According to ML-r²SCAN, TaSn2 deposited on 6H-SiC (0001) has an interfacial energy of 1.77 J/m².